Predictions of a model fitted to DFT for possibly hypothetical materials

| compound | method | remark | Young's modulus [GPa] |
|---|---|---|---|
| melt-quenched amorphous HfAlOxNy (Hf:Al = 90:10, O:N = 95:5) | ML-r2SCAN+rVV10 | a learned potential made the glass | 155 |